Machine-learning estimates, not calculations

1. monoclinic ZrO2 (P21/c), Nb on Zr's site next to interstitial Na: ML-predicted DFT-HSE06 (remark: shallow levels aren't counted) transition level above valence band (+1/0) 4.14 eV
2. orthorhombic yttrium fluoride, Ge_i diffusion, q=+4: estimated DFT-HSE06 migration barrier 2 eV
3. wurtzite ZnO (P63mc), Cl on O's site next to interstitial Cu: ML-DFT-HSE06 (remark: shallow levels aren't counted) transition level above valence band (+3/+2) 0.35 eV
4. α-alumina, S_O-Al_i pair: ML-predicted DFT-HSE06 binding energy (positive if they attract) (S_O(+2) + Al_i(+3) → S_O–Al_i(+5)) -1.38 eV
5. 2H-WS2 (P63/mmc), Hf on W's site next to Si on W's site: surrogate DFT-HSE06 binding energy (positive if they attract) (Hf_W(-1) + Si_W(-1) → Hf_W–Si_W(-2)) 0.16 eV
6. Si3N4 (P63/m), Fe migration by the interstitial mechanism, β-phase, charge +3: estimated DFT-HSE06 migration barrier 0.38 eV
7. IGZO (P2/m), Na_In-Ta_In pair, an ordered alloy: estimated DFT-HSE06 (remark: shallow levels aren't counted) transition level above valence band (+1/0) 0.35 eV
8. cubic zinc selenide, O_Se-v_Zn pair: surrogate DFT-HSE06 (remark: shallow levels aren't counted) transition level above valence band (0/-1) 0.63 eV
9. monoclinic HfO2 (P21/c), Li on Hf's site next to interstitial H: estimated DFT-HSE06 binding energy (positive if they attract) (between neutral defects) 5.42 eV
10. zinc-blende ZnS, Te_i diffusion, q=0: ML-DFT-r2SCAN migration barrier 0.68 eV
11. BN (F-43m), Ge on B's site next to interstitial B: ML-DFT-HSE06 (remark: shallow levels aren't counted) transition level above valence band (+2/0) 3.33 eV
12. zinc-blende GaAs (F-43m), Br on As's site next to Br on As's site: ML-predicted DFT-HSE06 (remark: shallow levels aren't counted) transition level above valence band (+4/+2) 0.39 eV
13. rutile germanium dioxide, Ca_Ge-N_i pair: ML-estimated DFT-HSE06 (remark: shallow levels aren't counted) transition level below conduction band (+3/+2) 3.6 eV
14. β-Ga2O3 (C2/m), As on O's site next to Zn on Ga's site: ML-DFT-HSE06 (remark: shallow levels aren't counted) transition level above valence band (0/-1) 2.84 eV
15. alpha-quartz silica (P3_221), F_O-Li_i pair: estimated DFT-HSE06 binding energy (positive if they attract) (between neutral defects) 4.28 eV
16. wurtzite gallium nitride, Sn_Ga-N_i pair: estimated DFT-HSE06 binding energy (positive if they attract) (Sn_Ga(+1) + N_i(+1) → Sn_Ga–N_i(+2)) -0.98 eV
17. MgO (Fm-3m), As on O's site next to Li on Mg's site: ML-predicted DFT-HSE06 (remark: shallow levels aren't counted) transition level above valence band (+2/+1) 1.68 eV
18. zinc-blende indium phosphide, P-vacancy-assisted migration of P-site Se, q=-2: ML-DFT-HSE06 migration barrier 2.47 eV
19. 4H-silicon carbide, Cl_Si-S_C pair: ML-DFT-HSE06 (remark: shallow levels aren't counted) transition level below conduction band (+2/+1) 1.77 eV
20. molybdenite (molybdenum disulfide) (P6_3/mmc), B_Mo-O_S pair: ML-DFT-HSE06 binding energy (positive if they attract) (Fermi level at the valence band's top) 0.28 eV
21. α-SnO (P4/nmm), Al on Sn's site next to Na on Sn's site: surrogate DFT-HSE06 (remark: shallow levels aren't counted) transition level above valence band (0/-2) 0.54 eV
22. sinoite (disilicon dinitride oxide), Cu_Si-P_Si pair: estimated DFT-HSE06 binding energy (positive if they attract) (Cu_Si(0) + P_Si(+1) → Cu_Si–P_Si(+1)) 0.6 eV
23. wurtzite aluminum nitride (P6_3mc), As_N-W_Al pair: surrogate DFT-HSE06 binding energy (positive if they attract) (As_N(0) + W_Al(+1) → As_N–W_Al(+1)) 0.86 eV
24. HfZrO4 (Pc), Fe on Zr's site next to Ti on Zr's site, an ordered alloy: ML-DFT-HSE06 binding energy (positive if they attract) (between neutral defects) 0.16 eV